Machine-learning estimates for possibly hypothetical materials (not simulated directly).

Task: estimate the ML-r2SCAN+rVV10 result for TaAs₂ (201̄) on Ta (100), lattice match 3.
Answer: contact potential 1.24 eV

Task: estimate the ML-r2SCAN+rVV10 result for Nb₃Te₄ (112̄0) on ZrSi₂ (021).
Answer: contact potential -0.49 eV

Q: What does ML-r2SCAN+rVV10 give for Pm-3n Mo3Ga(100) on Pbcn W2C(010)?
A: The contact potential is -0.59 eV.

Q: What does ML-r2SCAN+rVV10 give for Ni₃Si (100) on SrTl (100)?
A: The contact potential is 1.18 eV.